Surrogate-model predictions

We ran ML-predicted HSE06 on the K_i-Ni_i complex in 2H-WS2 and found that its binding energy when E_F lies at the conduction band's bottom is 0.01 eV.
When the Ga_P substitutional defect with the Fe interstitial as its nearest neighbour in zinc-blende InP is calculated with ML-estimated HSE06, the binding energy (positive if they attract) (Ga_P(+1) + Fe_i(+1) → Ga_P–Fe_i(+2)) is 0.57 eV.
When substitutional S on the O sublattice next to an Y_Sn substitution in rutile SnO2 is calculated with ML-HSE06, the binding energy of the pair in charge state +5 is 3.32 eV.
When a single Cr interstitial and Li substituting for Zn side by side in zinc-blende ZnSe is calculated with ML-estimated HSE06, the binding energy at E_F = mid-gap is 0.7 eV.
When an extra F atom between lattice sites in the first coordination shell of the Co_i defect in 2H-MoS2 (P63/mmc) is calculated with ML-HSE06, the complex binding energy with E_F at the conduction band's bottom is 0.32 eV.
When Sb at a site normally held by Mg in the first coordination shell of the Li-on-Mg substitution in rock-salt MgO is calculated with ML-estimated HSE06, the binding energy evaluated at mid-gap is 0.68 eV.
We ran ML-HSE06 on the W-on-Al substitution adjacent to K on the Al sublattice in θ-Al2O3 and found that its binding energy (positive if they attract) (K_Al(-1) + W_Al(+3) → K_Al–W_Al(+2)) is 1.83 eV.
When a complex of a Ti atom occupying an Y site and W in place of one Y atom in bixbyite Y2O3 is calculated with ML-HSE06, the binding energy with the Fermi level at the conduction band's bottom is 0.25 eV.
We ran estimated HSE06 on the nearest-neighbour configuration of the Sr-on-Sc substitution and a single Si atom replacing Sc in cubic Sc2O3 (Ia-3) and found that its binding energy for E_F pinned at mid-gap is 0.68 eV.
When a defect pair of a silicon vacancy and a vanadium dopant on a germanium site in zinc-blende GeSi (chemically ordered alloy) is calculated with surrogate HSE06, the complex binding energy for (vanadium_Ge–V_Si)^× from vanadium_Ge^• + V_Si′ (positive means attraction) is 1.21 eV.
We ran surrogate HSE06 on potassium substituting for gallium paired with interstitial potassium in α-GaN and found that its E_B (neutral) is 3.09 eV.
We ran ML-estimated HSE06 on a fluorine substitutional on oxygen neighboring vanadium in an interstitial position in α-quartz germanium oxide (P3_121, no. 152) and found that its binding energy (positive if they attract) (Fermi level at the conduction band's bottom) is 0.8 eV.